Crystal, Space group, Case, Theory, Remark, Result
RaPdI₄O₁₂, P1, -, ML-r2SCAN, -, hole effective mass mp* 16.5 m_e
Cr₂PtO₄(110) surface, I4₁/amd, from the bulk band edges, ML-r2SCAN, -, IP 4.87 eV
CoSi4, I41/acd, "Co and Si on each other's sites, charge: 0", ML-r2SCAN, -, ΔE for site exchange of a nearby atom pair 2.61 eV
K2Sr3Te4, Pm, -, ML-r2SCAN, -, optical dielectric constant 4.61
Si2NBr5, P21/c, "(11-3) surface, from the bulk band edges", ML-HSE06, -, IP 7.65 eV
melt-quenched amorphous Ge₁₃Sc₁₁.₃Ti₁₀.₉O₆₄.₈, -, -, ML-r2SCAN, a learned potential made the glass, energy of formation -2.82 eV atom⁻¹
C (110) [Fd3̄m]/Ti₂O (101̄0) [P3̄m1] interface, -, -, ML-r²SCAN+rVV10, this method failed a lab check, W_sep 5.29 J m⁻²
TeCaMg3, Cmcm, -, ML-r²SCAN+rVV10, -, predicted E_gap 0.00 eV
Sc₇Fe₈TcTe₈O₄₈(001) surface, C2, -, ML-r2SCAN, -, specific surface energy 1.01 J m⁻²
melt-quenched amorphous W₁₉.₄Zr₅.₆Si₁.₉O₇₃.₁, -, -, ML-r²SCAN+rVV10, a learned potential made the glass, mass per unit volume 5.17 g/cc
"film of crystalline MoRe on amorphous HfO₂, with 7 interfacial O atoms per nm²", -, -, ML-r2SCAN, a learned potential made the glass; this method failed a lab check, effective work function 4.79 eV
AuScO₂, R3̄m, zinc dopant on a scandium site (Zn_Sc), "an ML model of the study of a defect (r²SCAN, against HSE06's band edges, with one trapped carrier's self-interaction removed)", further charges may be stable, "formation energy of the defect with the Fermi level at mid-gap, under growth conditions that favour it -0.40 eV"